Calculated results with some random noise added

approximate hybrid DFT (HSE06) run on m-HfO2, titanium dopant on a hafnium site paired with a zirconium dopant on a hafnium site (Ti_Hf–Zr_Hf) finished: binding energy (positive if they attract) (Fermi level at mid-gap) = 0.24 eV
approximate hybrid DFT (HSE06) run on wurtzite AlN (P63mc), titanium dopant on an aluminum site paired with hydrogen in an interstitial position (Ti_Al–H_i) finished: binding energy (positive if they attract) (Ti_Al(0) + H_i(-1) → Ti_Al–H_i(-1)) = 0.99 eV
approximate hybrid DFT (HSE06) run on c-Si, sulfur on a lattice site paired with tin on a lattice site (S_Si–Sn_Si) finished: binding energy (positive if they attract) (S_Si(+2) + Sn_Si(0) → S_Si–Sn_Si(+2)) = 0.38 eV
approximate hybrid DFT (HSE06) run on ordered Hf0.5Zr0.5O2 (Pc), carbon dopant on an oxygen site paired with a magnesium dopant on a hafnium site (C_O–Mg_Hf), an ordered alloy (remark: the host may rearrange around C_O(+4)) finished: binding energy (positive if they attract) (C_O(+4) + Mg_Hf(-2) → C_O–Mg_Hf(+2)) = 3.25 eV